Rough figures, taken from calculations and perturbed at random

| Crystal | Space group | Case | Functional | Remark | Result |
|---|---|---|---|---|---|
| hexagonal La2O3 | - | Zr(La)–Ge(La) | approximate HSE06 | - | binding energy (positive if they attract) (Fermi level at mid-gap) -0.01 eV |
| 2H-MoS2 | P63/mmc | vacancy of Mo next to interstitial H | approximate HSE06 | v_Mo–H_i(-3) may not be converged; v_Mo(-3) may not be converged | binding energy (positive if they attract) (Fermi level at the conduction band's bottom) 1.75 eV |
| InP | - | N(P)–Mg(In) | approximate HSE06 | - | binding energy (positive if they attract) (between neutral defects) 0.25 eV |
| GaN | - | Li(i)–As(N) | approximate HSE06 | - | binding energy (positive if they attract) (As_N(0) + Li_i(+1) → As_N–Li_i(+1)) 0.3 eV |
| alpha-Al2O3 | R-3c, rhombohedral | H(i)–N(O) | approximate HSE06 | - | binding energy (positive if they attract) (Fermi level at mid-gap) 1.74 eV |
| 4H-SiC | P63mc | S on C's site next to interstitial F | approximate HSE06 | - | binding energy (positive if they attract) (Fermi level at the valence band's top) -0.47 eV |
| cubic Y2O3 | Ia-3, cubic | O(i)–Hf(Y) | approximate HSE06 | - | binding energy (positive if they attract) (Hf_Y(+1) + O_i(-2) → Hf_Y–O_i(-1)) 0.83 eV |
| rutile SnO2 | - | Sb(Sn)–Al(Sn) | approximate HSE06 | - | binding energy (positive if they attract) (between neutral defects) 2.18 eV |
| monoclinic Ga2O3 | - | Li(i)–C(O) | approximate HSE06 | - | binding energy (positive if they attract) (C_O(-2) + Li_i(+1) → C_O–Li_i(-1)) 1.49 eV |
| Si2N2O | Cmc21 | O on N's site next to interstitial H | approximate HSE06 | O_N–H_i(+2) is lower with its parts further apart | binding energy (positive if they attract) (O_N(+1) + H_i(+1) → O_N–H_i(+2)) -1.02 eV |
| diamond-cubic Ge | Fd-3m | Sn on Ge's site next to interstitial O | approximate HSE06 | - | binding energy (positive if they attract) (Fermi level at the valence band's top) -0.26 eV |
| tungstenite (WS2) | P63/mmc, hexagonal | V(S)–V(S) | approximate HSE06 | - | binding energy (positive if they attract) (v_S(-1) + v_S(0) → v_S–v_S(-1)) 0.31 eV |
| monoclinic HfO2 | - | H(i)–V(O) | approximate HSE06 | - | binding energy (positive if they attract) (v_O(-1) + H_i(-1) → v_O–H_i(-2)) 0.58 eV |
| monoclinic ZrO2 | - | F(i)–Cl(O) | approximate HSE06 | F_i can rearrange into a lower defect | binding energy (positive if they attract) (Cl_O(+1) + F_i(-1) → Cl_O–F_i(0)) 0.71 eV |
| GaAs | - | V(Ga)–C(As) | approximate HSE06 | C_As–v_Ga can rearrange into a lower defect; v_Ga can rearrange into a lower defect | binding energy (positive if they attract) (C_As(-1) + v_Ga(-2) → C_As–v_Ga(-3)) -1.1 eV |
| α-SnO | - | Ga(Sn)–F(O) | approximate HSE06 | - | binding energy (positive if they attract) (Fermi level at the valence band's top) 0.33 eV |
| C-type Sc2O3 | - | H(i)–V(O) | approximate HSE06 | - | binding energy (positive if they attract) (v_O(0) + H_i(-1) → v_O–H_i(-1)) 0.54 eV |
| tetragonal GeO2 | - | V(Ge)–Sb(Ge) | approximate HSE06 | the host may rearrange around Sb_Ge–v_Ge(0); v_Ge(0) can rearrange into a lower defect; the host may rearrange around v_Ge(0); v_Ge can rearrange into a lower defect | binding energy (positive if they attract) (between neutral defects) 3.24 eV |
| HfZrO4 | Pc | interstitial H next to interstitial O, an ordered alloy | approximate HSE06 | - | binding energy (positive if they attract) (H_i(-1) + O_i(-2) → H_i–O_i(-3)) 0.05 eV |
| Si | - | C(i)–Ga(Si) | approximate HSE06 | the host may rearrange around Ga_Si–C_i(+1) | binding energy (positive if they attract) (Ga_Si(-1) + C_i(+1) + h⁺ → Ga_Si–C_i(+1)) 1.12 eV |
| CaF2 | Fm-3m | Na on Ca's site next to Y on Ca's site | approximate HSE06 | - | binding energy (positive if they attract) (between neutral defects) 8.56 eV |
| quartz (SiO2) | P3221, trigonal | F(i)–Al(Si) | approximate HSE06 | Al_Si–F_i can rearrange into a lower defect; F_i can rearrange into a lower defect | binding energy (positive if they attract) (Al_Si(-1) + F_i(-1) → Al_Si–F_i(-2)) -1.16 eV |
| β-Si3N4 | - | Mg(Si)–C(Si) | approximate HSE06 | some electrons of C_Si–Mg_Si(-4) may be the host's own; C_Si–Mg_Si(-4) may not be converged | binding energy (positive if they attract) (C_Si(-2) + Mg_Si(-2) → C_Si–Mg_Si(-4)) -0.91 eV |
| MgO | - | V(O)–B(Mg) | approximate HSE06 | B_Mg–v_O can rearrange into a lower defect | binding energy (positive if they attract) (between neutral defects) 0.37 eV |